{"formula": "SrCa3Mg3I14", "sg": "P21/m", "xc": "ML-DFT-HSE06", "optical dielectric constant": 3.54}
{"formula": "a-Pr0.6Hf0.4O1.7/GaN interface", "xc": "ML-r²SCAN with hybrid band edges", "remark": "a learned potential made the glass; this method failed a lab check; 4f levels left out", "conduction band offset (Pr0.6Hf0.4O1.7 relative to GaN) [eV]": 1.71}
{"formula": "a-La17.9Ga11.1Te9.2O61.8", "xc": "ML-r²SCAN+rVV10", "remark": "a learned potential made the glass", "E-modulus [GPa]": 65}
{"formula": "Ni2In contact to GaSb (110)", "xc": "ML-DFT-r2SCAN", "γ_int [J/m²]": 0.21}
{"formula": "BaIr2GaAl", "sg": "P4/nmm", "xc": "ML-DFT-PBEsol", "shear modulus μ [GPa]": 38.7}
{"formula": "Ca2HfO4", "sg": "I4/mmm", "case": "(110) surface, from the bulk band edges", "xc": "ML-DFT-HSE06", "ionization potential [eV]": 6.62}
{"formula": "NbC (100)/ML WSi2N4 contact", "xc": "ML-r²SCAN+rVV10 with HSE06 band edges", "remark": "this method failed a lab check", "electron barrier height [eV]": 0.48}
{"formula": "In7GaO12", "sg": "C2/c", "case": "Si-for-Ga substitution (Si_{Ga})", "xc": "ML-DFT-HSE06", "remark": "further charges may be stable", "(+/0) level relative to the valence band maximum [eV]": 2.68}
{"formula": "a-Si–Y–O–N (30.5 at.% Si, 10.7 at.% Y, 22.3 at.% O and 36.5 at.% N)", "xc": "ML-r²SCAN+rVV10", "remark": "a learned potential made the glass", "per-atom formation energy [eV/atom]": -1.99}
{"formula": "SnTe", "sg": "Fm-3m", "case": "Sb-for-Sn substitution (Sb_{Sn})", "xc": "ML-DFT-HSE06", "remark": "further charges may be stable", "acceptor ionization energy (0/-) [eV]": 0.26}
{"formula": "a-GeSbSe (atomic ratio Ge:Sb:Se = 12:37:51)", "xc": "ML-r²SCAN+D3", "remark": "a learned potential made the glass", "estimated electronic gap not counting tail states [eV]": 1.33}
{"formula": "BaSi(PO4)2", "sg": "C2/m", "case": "K-for-Ba substitution (K_{Ba}), in the growth environment that most promotes this defect", "xc": "ML-r²SCAN with HSE06 band edges", "remark": "further charges may be stable", "ΔH_f (E_F = E_VBM + E_g/2) [eV]": -1.22}